compound & symmetry & case & functional & remark & result \\
\hline
amorphous Te53Ti29Ta18 oxide & - & - & ML-r2SCAN with HSE06's shift & a learned potential made the glass; this method failed a lab check & estimated Tauc gap 3.70 eV \\
In0.8125Al0.1875As0.625P0.375/In0.5625Ga0.4375As0.375Sb0.625 on Si0.375Ge0.625(001) & - & - & ML-HSE06 with spin–orbit coupling & this method failed a lab check & hole barrier from the first layer into the second -1.00 eV \\
Pd12Rh3Cu & #123 & - & ML-r2SCAN & - & plasma frequency 5.18 eV \\
Ir7YN16 & #1 & - & ML-r2SCAN & - & bulk modulus 294 GPa \\
ZrAl2Bi2Ba5O13 & #194 & - & ML-r2SCAN & - & estimated band gap 2.56 eV \\
layered perovskite MgK2F4 & - & - & ML-r2SCAN & - & bulk modulus 51.8 GPa \\
C8H5NO6 & #15 & C_N defect, optimal growth conditions for forming the defect & ML-r2SCAN with HSE06 band edges & further charges may be stable & formation energy with Fermi level in mid gap 1.36 eV \\
Sc2RuNi3 & P63/mmc & - & ML-r2SCAN & - & shear modulus 59 GPa \\
LaSbSiO6 & #163 & - & ML-r2SCAN & - & hole mass 4.3 m_e \\
Rb2BaP4O12 & I-4 & - & ML-r2SCAN & - & hole mass 23.3 m_e \\
ZnGa4As4S & R3m & Zn and S on each other's sites, charge: 0 & ML-r2SCAN+rVV10 & - & energy to exchange two nearby atoms 3.25 eV \\
Ag2Te & #63 & neutral Vac_Te defect, in the tellurium-rich limit & ML-r2SCAN+rVV10 & - & formation energy 1.50 eV \\
PdSn/AlN(0001) metal-semiconductor junction & - & - & ML-r2SCAN with HSE06 band edges & this method failed a lab check & electron barrier 2.56 eV \\
BaSiBi & #139 & - & ML-r2SCAN+rVV10 & - & plasma frequency 3.76 eV \\
Y2As4O9 & #2 & - & ML-r2SCAN & without LO-TO splitting & highest zone-center phonon frequency 862 cm⁻¹ \\
a-ZrO2 with a crystalline NbZrN2 overlayer & - & - & ML-r2SCAN & a learned potential made the glass; this method failed a lab check & effective work function 3.52 eV \\
Sn6Ni6Hf & #191 & Hf–Sn exchange defect, charge: 0 & ML-r2SCAN & - & energy to exchange two nearby atoms 1.13 eV \\
BaSi/SiGe(110) metal-semiconductor junction & - & - & ML-r2SCAN with HSE06 band edges & this method failed a lab check & electron barrier 0.73 eV \\
In0.5Al0.0625Ga0.4375As–In0.3125Al0.6875As0.5625Sb0.4375 heterointerface, pseudomorphic on InP(001) & - & - & ML-HSE06 with spin–orbit coupling & this method failed a lab check & hole barrier from the first layer into the second -0.21 eV \\
amorphous Zr37Ba36Ir18La9 oxide & - & - & ML-r2SCAN+rVV10 & a learned potential made the glass & density 5.90 g/cm³ \\
(001)-oriented CrBe2Ag surface & #71 & - & ML-r2SCAN & - & surface energy 1.37 J/m² \\
Ba6Cu2Sn3Ge2Au13 & #15 & - & ML-r2SCAN & - & formation energy -0.59 eV per atom \\
Ca(111) on NaF(001) (rock salt structure) & - & - & ML-r2SCAN+rVV10 & this method failed a lab check & work of separation 0.31 J/m² \\
SnCdLi2Te4 & #121 & - & ML-r2SCAN+rVV10 & - & bulk modulus 28.3 GPa \\
a-La0.52Al0.25Ge0.23O1.26N0.24 & - & - & ML-r2SCAN+rVV10 & a learned potential made the glass & density 5.33 g/cm³ \\
(111)-oriented GaRh2Gd2 surface & #127 & - & ML-r2SCAN+rVV10 & - & work function 3.44 eV \\
a-ZrO2-Ga2O3-SnO2 (molar ratio 46.3:22:31.7) & - & - & ML-r2SCAN & a learned potential made the glass & static dielectric constant 16.3 \\
CsLaHgTe3 & Cmcm & - & ML-r2SCAN & - & electronic permittivity by r2SCAN 6.57 \\
(010)-oriented Al2BeGeAs4 surface & #7 & - & an ML model of the study of adsorption in HSE06+D4 (starting from r2SCAN's structures) & - & adsorption energy of H by HSE06+D4 0.20 eV \\
Rh2MoSnNi2O6 & #1 & - & ML-r2SCAN+U & - & formation energy -1.22 eV per atom \\
I4/m CsAgO(101) on R-3m RbPrSe2(10-11), fit 2 & - & - & ML-r2SCAN+rVV10 with HSE06 band edges & 4f levels left out & valence offset (film less substrate) 0.12 eV \\
LaScO3–NaSbO3 heterointerface, pseudomorphic on SrTiO3(001) & - & - & an ML model of a dielectric-dependent hybrid with spin–orbit coupling & this method failed a lab check & electron barrier from the first layer into the second -3.73 eV \\